Zn2FeCoGe2 [Ibam] by ML-r2SCAN meta-GGA -> transport spin polarisation 44 %